ML-r2SCAN+rVV10 predicts that SrTbLiTe3 in P2_1/m, #11 (remark: 4f levels left out) has an estimated band-gap energy of 1.2 eV. an ML model of a dielectric-dependent hybrid + spin-orbit coupling predicts that SrHfO3/KNbO3 on LaScO3(001) (remark: this method failed a lab check) has a ΔEc (KNbO3 relative to SrHfO3) of -3.0 eV. ML-r²SCAN gives a Nd2MoO4(SeO3)2(-111) slab in P-1, #2 (from the bulk band edges) (remark: 4f levels left out) a VBM depth below vacuum of 7.1 eV. ML-r2SCANh gives Na3LiWO5 in P-1, #2 a static k value of 11.